Surrogate-model predictions

1. Ca2SnS4 (Fd-3m, #227): ML-r2SCAN, quasi-harmonic to first order average linear CTE at 300 K (r2SCAN) 9.4 ×10⁻⁶ K⁻¹
2. amorphous Se-Sb (21 at.% Sb, balance Se): ML-r2SCAN+rVV10 (remark: a learned potential made the glass) gravimetric density 4.80 g/cm^3
3. ordered Hf0.875Ti0.125CuO4 (R-3m, #166): ML-DFT-HSE06 estimated band-gap energy 0.11 eV
4. C13H19ClINO (P-1, #2), (201) surface plane, from the bulk band edges: ML-DFT-r2SCAN IP 5.61 eV
5. amorphous As-Mg-P (17 at.% Mg and 13 at.% P, balance As): ML-r2SCAN with HSE06's shift (remark: a learned potential made the glass; this method failed a lab check) estimated Tauc optical gap 1.37 eV
6. Ac8FeRh7 (C2/m, #12): ML-DFT-r2SCAN unscreened plasma frequency ω_p from the r²SCAN functional 2.47 eV
7. B dissolved in Ir at 400 K: ML-DFT-r2SCAN grain-boundary segregation free energy ΔG_seg -1.69 eV
8. Ge(SeO3)2 (Pa-3, #205), F-on-Ge substitution (F_Ge), at the allowed chemical potentials that minimize its formation energy: ML-r2SCAN with HSE06 band edges (remark: further charges may be stable) defect formation energy E^f for a mid-gap Fermi level 4.94 eV